Estimated by a model fitted to DFT

We ran surrogate r2SCAN+rVV10 on the cubic NiMnSb(110)/rhombohedral CuGaO2(01-12) interface (remark: this method failed a lab check: work of separation) and found that its work of separation is 1.18 J/m².
We ran surrogate r2SCAN+rVV10 on the orthorhombic NaMgF3(010)/trigonal CaI2(0001) interface and found that its work of separation is 0.23 J/m².
When Im-3m Mo(111) on P6322 BaAl2O4(0001) is calculated with surrogate r2SCAN+rVV10 (remark: this method failed a lab check: work of separation), the work of separation is 1.68 J/m².
We ran surrogate r2SCAN+rVV10 on P63/mmc VP(10-10) on P42/mnm TaO2(110) and found that its work of separation is 1.37 J/m².
We ran surrogate r2SCAN+rVV10 on the hexagonal Pt2B(0001)/InSe(0001) (P6_3/mmc) interface (remark: this method failed a lab check: work of separation) and found that its work of separation is 1.04 J/m².
We ran surrogate r2SCAN+rVV10 on Pna21 CdP2(100) on I-42m Ag2ZnSnS4(103) and found that its work of separation is 0.78 J/m².
When the cubic AuZn(110)/cubic NbN(100) interface is calculated with surrogate r2SCAN+rVV10, the work of separation is 1.66 J/m².
When the cubic Ir2P(110)/cubic Mo3Ga(110) interface is calculated with surrogate r2SCAN+rVV10, the work of separation is 5.17 J/m².